All values below are estimates from a machine-learned model of what the named method would give, not calculations or measurements. Some random noise has been added.

Property: segregation energy (energy change on moving the dopant from inside the semiconductor to its most stable interface site); system: an interstitial manganese atom at the interface that Si(111) forms with Bi (arsenic type) (remark: an idealized interface); ML-predicted DFT-r2SCAN value: about -0.4 eV.
Within the ML-predicted DFT-r2SCAN approximation, the interfacial segregation energy (energy at the preferred interface site, taking the semiconductor interior as zero) for niobium at an interstitial site at the interface of Ge(001) with an overlayer of Pt2Ge (Fe2P type) (remark: an idealized interface) takes the value about -2.2 eV.
Using ML-predicted r2SCAN+rVV10, we find that the interfacial work of separation for an interface holding an amount of hydrogen equivalent to 3/4 ML between W(110) and HfO2(-111) (baddeleyite structure) (remark: this method failed a lab check: a work of adhesion's change between two substrates) is about 1.21 J/m2.
ML-predicted DFT-HSE06 puts the binding energy (positive if they attract) (between neutral defects) for interstitial Ta next to interstitial W in zinc-blende SiGe (F-43m, an ordered alloy) at about 0.71 eV.
When a vacancy of In next to interstitial Mn in zinc-blende InP (F-43m) is treated with ML-predicted DFT-HSE06, the complex binding energy for neutral pair from neutral constituents (isolated defects minus complex) is 4.6 eV.
Based on ML-predicted DFT-HSE06, the neutral-interstitial binding energy for copper at an interstitial site held at the vacancy-centred InV cluster in diamond cubic Si (Fd-3m) is estimated at 2.8 eV.
